Estimated by a model fitted to DFT

wurtzite BeO, nearest-neighbour pair of Sr at a site normally held by Be and substitutional S on the O site by ML-HSE06 => defect-pair binding energy for S_O(+2) + Sr_Be(0) → S_O–Sr_Be(+2) 2.24 eV
rutile GeO2, nearest-neighbour configuration of a vacancy left by a missing Ge atom and the Be interstitial by ML-estimated HSE06 => charge-conserving binding energy for v_Ge(-4) + Be_i(+2) → v_Ge–Be_i(-2) 5.26 eV
zinc-blende InP, extra Cr atom between lattice sites and one Li atom in place of a host In atom side by side by ML-HSE06 => charge-neutral pair binding energy 3.03 eV
m-ZrO2, B_Zr-Na_Zr pair by estimated HSE06 => E_B (neutral) 2.29 eV
bixbyite In2O3, potassium at an indium site beside germanium in place of one indium atom by estimated HSE06 => binding energy of the 0 complex 1.01 eV
germanium, Sb atom occupying a Ge site paired with Se replacing a Ge atom by ML-predicted HSE06 => binding energy for Sb_Ge(+1) + Se_Ge(+2) → Sb_Ge–Se_Ge(+3) -0.73 eV
monoclinic HfO2 in P21/c, P substituting for O with the Sn-on-Hf substitution as its nearest neighbour by surrogate HSE06 => pair binding energy at total charge +7 0.09 eV
β-Ga2O3 in C2/m, nearest-neighbour pair of the Ge_Ga substitutional defect and Nb occupying one Ga site by estimated HSE06 => binding energy of the neutral pair 0.03 eV
wurtzite GaN in P63mc, Li_i interstitial next to interstitial N by surrogate HSE06 => pair binding energy at total charge 0 1.4 eV
HfSiO4 in I41/amd, C_Hf-Te_O complex by ML-predicted HSE06 => binding energy (positive if they attract) (C_Hf(0) + Te_O(+2) → C_Hf–Te_O(+2)) 3.4 eV
CuAu-type InGaAs2, Ge on Ga's site next to a vacancy of Ga, an ordered alloy by surrogate HSE06 => Fermi-level-dependent binding energy at the valence band's top 0.36 eV
B4 ZnO, nearest-neighbour configuration of the C_O substitutional defect and one Nb atom in place of a host Zn atom by surrogate HSE06 => binding energy of the pair in charge state +2 1.73 eV
rutile SnO2, Fe_Sn substitutional defect directly beside the Co interstitial by ML-estimated HSE06 => binding energy (attraction positive) for Fe_Sn(0) + Co_i(+2) → Fe_Sn–Co_i(+2) 0.39 eV
Hf0.5Zr0.5O2 in hafnia's polar orthorhombic form, with Hf and Zr in alternate (001) planes, Na at an interstitial site and the Ga_Hf substitutional defect on neighbouring sites by ML-HSE06 => energy gain upon Ga_Hf(0) + Na_i(+1) → Ga_Hf–Na_i(+1) 0.47 eV
2H-AlN, 1NN complex of the P-on-Al substitution with one I atom in place of a host N atom by ML-estimated HSE06 => energy lowering upon pairing, I_N(0) + P_Al(-2) → I_N–P_Al(-2) 2.83 eV
rock-salt MgO, F substituting for O paired with substitutional Ge on the Mg sublattice by ML-predicted HSE06 => Fermi-level-dependent binding energy at the valence band's top -0.97 eV
C in Fd-3m, Sr on the C site next to interstitial C by ML-predicted HSE06 => binding energy of the complex formed via Sr_C(+1) + C_i(0) → Sr_C–C_i(+1) 4.92 eV
bulk hexagonal BN, H interstitial adjacent to interstitial Cl by estimated HSE06 => neutral binding energy 3.96 eV
InGaZnO4 in P2/m, first-neighbour pair formed by a single Hf atom replacing Ga and a single Al atom replacing In, an ordered alloy by estimated HSE06 => complex binding energy with E_F at mid-gap 0.14 eV
θ-Al2O3, Re atom occupying an Al site paired with Si in place of one Al atom by ML-HSE06 => reaction energy gain for Re_Al(+2) + Si_Al(+1) → Re_Al–Si_Al(+3) -0.98 eV
4H-SiC in P63mc, vacancy on the Si site beside Bi replacing a Si atom by ML-estimated HSE06 => binding energy of the -2 complex 1.81 eV
zinc-blende GaSb, Ga on Sb's site next to Li on Ga's site by ML-HSE06 => pair binding energy for a Fermi level at mid-gap -0.13 eV
silicon, complex of Pt substituting for Si and a Ni interstitial by ML-predicted HSE06 => neutral binding energy 0.53 eV
β-Si3N4, extra, interstitial Be atom beside a Sn_Si substitution by ML-HSE06 => fixed-charge binding energy (q = 0) 2.11 eV